# Machine-learning estimates for known or invented materials

Q: What does ML-r2SCAN meta-GGA give for Zn2Al2O5 (R3m)?
A: The predicted band gap is 2.7 eV.